Estimated by a model fitted to DFT

At the ML-hybrid DFT (HSE06) level, substitutional calcium on the hafnium site complexed with a nitrogen interstitial defect in m-hafnia (remark: shallow levels aren't counted) shows a (-/3-) CTL above the VBM of 3.22 eV. According to estimated hybrid DFT (HSE06), Ca on La's site next to Hf on La's site in hexagonal La2O3 in P-3m1 (remark: shallow levels aren't counted) has a (+/0) CTL above the VBM of 0.65 eV.